| Compound | Symmetry | System | Theory | Median free path (heat carriers) [nm] |
|---|---|---|---|---|
| Be2In4SnPtO12 | P4/nmm, #129 | at 300 K | ML-DFT-r2SCAN | 70 |
| K2Ag2PuS4 | C2/m, #12 | at 300 K | ML-DFT-r2SCAN | 13 |
| Sc4NS3Cl3 | P63mc, #186 | at 300 K | ML-DFT-r2SCAN | 9 |
| MgZn4S5 | P3m1 | at 300 K | ML-r2SCAN+rVV10 | 199 |
| Mg2CoV2O8 | Cmce | at 300 K | ML-r2SCAN+U | 43 |
| LaYScFeO6 | P-4, #81 | at 300 K | ML-r2SCAN+U | 40 |
| CuGeTeO6 | C2/c, #15 | at 300 K | ML-DFT-r2SCAN | 35 |
| Zn4FeGe2S7 | C2, #5 | at 300 K | ML-DFT-r2SCAN | 188 |